{"compound": "Al0.5Ga0.5As0.875P0.125/Al0.4375Ga0.5625As0.5P0.5, strained to Si (001)", "method": "ML-HSE06 with spin–orbit coupling", "remark": "this method failed a lab check", "valence band offset (Al0.5Ga0.5As0.875P0.125 relative to Al0.4375Ga0.5625As0.5P0.5) [eV]": 0.2}
{"compound": "AlAs1−xSbx (x = 0.375)/ZnS1−xTex (x = 0.75), strained to InP (001)", "method": "ML-HSE06 with spin–orbit coupling", "remark": "this method failed a lab check", "valence band offset (AlAs0.625Sb0.375 relative to ZnS0.25Te0.75) [eV]": 0.2}